Compound, Symmetry, System, Functional, Remark, Result
"junction between In0.5Al0.5As0.0625P0.9375 and In0.25Al0.75As0.875Sb0.125, strained to InP (001)", -, -, ML-HSE06 + SOC, this method failed a lab check, barrier height for holes going from In0.5Al0.5As0.0625P0.9375 to In0.25Al0.75As0.875Sb0.125 -0.34 eV
AsHTe2O6, "Cc, #9", substitutional Y impurity at the As site, ML-DD-RSH-CAM, further charges may be stable, (0/−1) level relative to the valence band maximum 4.09 eV
NiMgHf2C, "P4/mmm, #123", -, ML-r2SCAN, -, bulk elastic modulus 143 GPa
(1 0 1)-oriented Ti4Zr4SeN10 surface, "P1, #1", -, ML-r2SCAN, -, valence band maximum below the vacuum level 5.17 eV
RhBO3, R-3c, -, ML-r2SCAN, -, r2SCAN high-frequency relative permittivity 6.70
Co2BeP4N8, "I23, #197", -, ML-r2SCAN, -, static ε_r 11.0
PbWO4 (101) covered by Cu3Au (111), -, -, ML-r2SCAN+rVV10 with HSE06 band edges, -, n-SBH 2.07 eV
Al3Sc, "I4/mmm, #139", -, ML-r2SCAN+rVV10, -, elastic shear modulus 78 GPa
NiFeSc2C, "Pmmm, #47", -, ML-r2SCAN, -, r2SCAN plasma frequency 3.29 eV
LiHf2MgZr2Zn4, R-3m, -, ML-r2SCAN, -, elastic shear modulus 51 GPa
(3 1 0)-oriented A15 ReMo3 surface, -, -, ML-r2SCAN+rVV10, -, E_vac − E_F 4.47 eV
MoO2(OH)2, Cmce, -, ML-r2SCAN and r2SCAN+rVV10, -, high-frequency dielectric constant 3.59
"crystalline HfTiC2 deposited on a-ZrO2, with 4.5 interfacial O atoms per nm²", -, -, ML-r2SCAN, a learned potential made the glass; this method failed a lab check, eWF 3.50 eV
Sn3Pt4Zr3YSb, "P-43m, #215", -, ML-HSE06, -, estimated E_gap 1.22 eV
Sn2InNbO6, R3, -, ML-r2SCAN+U, -, estimated E_gap 2.10 eV
"amorphous SiO2/HfO2 with a mixed-oxide dipole layer (75% Gd, 25% Tb)", -, -, ML-r2SCAN, a learned potential made the glass; this method failed a lab check; the HfO2 is largely crystalline, shift in threshold voltage -0.440 V
Mg2MnSb6F24, Cm, -, ML-r2SCAN and r2SCAN+rVV10, -, static ε_r 10.9
Zn3Ga3V2, "P-4m2, #115", -, ML-r2SCAN, -, unscreened plasma frequency 2.81 eV
"junction between β-Al0.75In0.5Ga0.75O3 and β-(Al0.625Ga0.375)2O3, strained to β-Ga2O3 (−201)", -, -, an ML model of a dielectric-dependent hybrid + SOC, this method failed a lab check, barrier height for holes going from β-Al0.75In0.5Ga0.75O3 to β-Al1.25Ga0.75O3 0.59 eV
cubic MgSiO3 perovskite, -, -, ML-r2SCAN, -, m_h* 1.41 m0
SrCaAuBi, P4/nmm, at 300 K, ML-r2SCAN, -, lattice contribution to thermal conductivity in the isotopically pure limit 0.73 W/m-K
Cu2RaGeSe4, "P3_121, #152", -, ML-r2SCAN+rVV10, -, CBM effective mass 0.161 m0
AuKCs2Ge4, "Pmmn, #59", vacancy on the Cs sublattice, ML-DD-RSH-CAM, further charges may be stable, (0/−1) level relative to the valence band maximum 0.11 eV
CeSr2O4, "Pbam, #55", "V_Ce migration, ion charge: 2, path: the easiest", ML-HSE06 on a learned potential's paths, -, E_mig 2.41 eV